Surrogate-model predictions

According to estimated r2SCAN+rVV10, SrGeTeO$_6$(11$\bar{2}$0) [P312] with a Na(110) [Im$\bar{3}$m] overlayer (remark: this method failed a lab check: work of separation) has a work of separation of 2.27 J/m².
According to estimated r2SCAN+rVV10, Cu$_2$CdGeS$_4$(010) [Pmn2$_1$] with an YOF(0001) [R$\bar{3}$m] overlayer has a work of separation of 0.39 J/m².
According to estimated r2SCAN+rVV10, Pmmn Cu3Al(100) on Im-3m Cr(110) has a work of separation of 3.65 J/m².
According to estimated r2SCAN+rVV10, SnF$_3$(110) [Fm$\bar{3}$m] with a Tm(0001) [P6$_3$/mmc] overlayer (remark: this method failed a lab check: work of separation) has a work of separation of 4.16 J/m².
According to estimated r2SCAN+rVV10, Ge$_2$Sb$_2$Te$_5$(0001) [P$\bar{3}$m1] with a TiSi$_2$(010) [Cmcm] overlayer (remark: this method failed a lab check: work of separation) has a work of separation of 1.32 J/m².
At the estimated r2SCAN+rVV10 level, Fm-3m Au(111) on Pm-3m Ba3SnO(100) shows a work of separation of 1.98 J/m².
At the estimated r2SCAN+rVV10 level, Y$_2$O$_3$(110) [Ia$\bar{3}$] with a TiH$_2$(112) [I4/mmm] overlayer (remark: this method failed a lab check: work of separation) shows a work of separation of 1.62 J/m².
According to estimated r2SCAN+rVV10, Pm-3m HoHg(110) on Pm-3m TbMg(111) has a work of separation of 2.14 J/m².